{"compound": "film of Ni (111) on zabuyelite-type Li₂CO₃ (001)", "method": "ML-r2SCAN+rVV10 with HSE06 band edges", "electron barrier [eV]": 4.10}
{"compound": "CuAu(101) on GaN(11−20) (wurtzite structure)", "method": "ML-r2SCAN+rVV10 with HSE06 band edges", "electron barrier [eV]": 1.45}
{"compound": "Cu3Au(111) on Na2O(111) (antifluorite structure)", "method": "ML-r2SCAN+rVV10 with HSE06 band edges", "electron barrier [eV]": 2.55}
{"compound": "film of Al (001) on monoclinic tungsten trioxide-type WO₃ (001)", "method": "ML-r2SCAN+rVV10 with HSE06 band edges", "electron barrier [eV]": -0.01}
{"compound": "film of Ti (0001) on Si-terminated X1 oxyorthosilicate-type La₂SiO₅ (010)", "method": "ML-r2SCAN+rVV10 with HSE06 band edges", "electron barrier [eV]": 1.50}
{"compound": "film of In (101) on orthorhombic perovskite-type LaScO₃ (001)", "method": "ML-r2SCAN+rVV10 with HSE06 band edges", "electron barrier [eV]": 2.22}
{"compound": "film of CuZn (110) on C (110) (diamond type)", "method": "ML-r2SCAN+rVV10 with HSE06 band edges", "electron barrier [eV]": 4.18}
{"compound": "film of Tl (0001) on orthorhombic perovskite-type YAlO₃ (010)", "method": "ML-r2SCAN+rVV10 with HSE06 band edges", "electron barrier [eV]": 3.67}
{"compound": "film of Ni (001) on pseudobrookite-type Ta₃N₅ (110)", "method": "ML-r2SCAN+rVV10 with HSE06 band edges", "electron barrier [eV]": 0.52}
{"compound": "Ta(110) on CeO2(111) (fluorite structure)", "method": "ML-r2SCAN+rVV10 with HSE06 band edges", "electron barrier [eV]": 0.65}
{"compound": "film of Au (111) on litharge-type SnO (001)", "method": "ML-r2SCAN+rVV10 with HSE06 band edges", "electron barrier [eV]": -0.30}
{"compound": "film of Au (111) on fluorite-type CaF₂ (111)", "method": "ML-r2SCAN+rVV10 with HSE06 band edges", "electron barrier [eV]": 4.79}
{"compound": "film of Co (0001) on zircon-type ScPO₄ (100)", "method": "ML-r2SCAN+rVV10 with HSE06 band edges", "electron barrier [eV]": 2.21}
{"compound": "film of Re (0001) on B-type pentoxide-type Ta₂O₅ (110)", "method": "ML-r2SCAN+rVV10 with HSE06 band edges", "electron barrier [eV]": 1.57}
{"compound": "film of Ru (0001) on calcite-type CaCO₃ (101̄4)", "method": "ML-r2SCAN+rVV10 with HSE06 band edges", "electron barrier [eV]": 3.59}
{"compound": "film of Sb (0001) on wurtzite-type ZnO (101̄0)", "method": "ML-r2SCAN+rVV10 with HSE06 band edges", "electron barrier [eV]": 0.42}
{"compound": "film of Ca (111) on wurtzite-type AlN (101̄0)", "method": "ML-r2SCAN+rVV10 with HSE06 band edges", "electron barrier [eV]": 2.49}
{"compound": "film of Cu (111) on orthorhombic perovskite-type CaZrO₃ (001)", "method": "ML-r2SCAN+rVV10 with HSE06 band edges", "electron barrier [eV]": 1.91}
{"compound": "film of TiAl (101) on fluorite-type CeO₂ (111)", "method": "ML-r2SCAN+rVV10 with HSE06 band edges", "electron barrier [eV]": 0.63}
{"compound": "film of Pb (001) on La-terminated X1 oxyorthosilicate-type La₂SiO₅ (010)", "method": "ML-r2SCAN+rVV10 with HSE06 band edges", "electron barrier [eV]": 2.48}
{"compound": "film of Pt₃Sn (111) on spinel-type MgGa₂O₄ (001)", "method": "ML-r2SCAN+rVV10 with HSE06 band edges", "electron barrier [eV]": 2.04}
{"compound": "film of Y (0001) on rock salt-type ScN (001)", "method": "ML-r2SCAN+rVV10 with HSE06 band edges", "electron barrier [eV]": -0.48}
{"compound": "CoAl(110) on Ta3N5(110) (pseudobrookite structure)", "method": "ML-r2SCAN+rVV10 with HSE06 band edges", "electron barrier [eV]": 0.39}
{"compound": "film of Ni (001) on In₂O₃ (0001) (corundum type)", "method": "ML-r2SCAN+rVV10 with HSE06 band edges", "electron barrier [eV]": -0.40}